# Neural-network predictions for materials that may not exist (not first-principles results)

We ran ML-r2SCAN+rVV10 on InSe (0001) (P6₃/mmc) covered by BAs (110) (remark: this method failed a lab check) and found that its work of separation is 0.23 J/m².
We ran ML-r2SCAN+rVV10 on CsBr (110) covered by BeSe (100) (remark: this method failed a lab check) and found that its work of separation is 0.47 J/m².